Task: estimate the ML-r²SCAN with HSE06's shift result for amorphous LaAlTeOx (La:Al:Te = 58:28:14) (remark: a learned potential made the glass; this method failed a lab check).
Answer: predicted Tauc gap 4.32 eV